# Estimates from a network trained on simulations for materials that may not exist (not calculations)

ML-r2SCAN run on Mg₂V₁₀B₂₀Rh₃ in Immm finished: bare plasma frequency ω_pl = 2.52 eV
ML-r2SCAN run on ScIr₂Zn₂Ru₂ in R3̄m finished: bare plasma frequency ω_pl = 3.85 eV
ML-r2SCAN run on Pd₈TiHg₂ in C2/m finished: bare plasma frequency ω_pl = 3.31 eV
ML-r2SCAN run on Hf₆GeRh₅ in Cmmm finished: bare plasma frequency ω_pl = 4.06 eV